Estimated by a model fitted to DFT

We ran surrogate hybrid DFT (HSE06) on a defect pair of a Sn-on-Hf substitution and Hf on the O site in m-HfO2 and found that its binding energy of the complex for n-type limit, EF = Ec (positive = bound) is 0.88 eV.
We ran ML-estimated hybrid DFT (HSE06) on a defect pair of an O-on-Si substitution and a Ge-on-Si substitution in 4H-SiC and found that its binding energy of the complex for Ge_Si^× + O_Si′ -> (Ge_Si–O_Si)′ (positive = bound) is 0.26 eV.
When a defect pair of an O interstitial and a Li interstitial in monoclinic ZrO2 (P21/c, monoclinic) is calculated with estimated hybrid DFT (HSE06) (remark: shallow levels aren't counted), the charge-state transition level (2+/+) under the CBM is 4.5 eV.
When Ca on In's site next to Ti on In's site in bixbyite In2O3 (Ia-3) is calculated with surrogate hybrid DFT (HSE06), the binding energy of the complex for Fermi level at the host's own trapped hole's level (positive = bound) is 0.09 eV.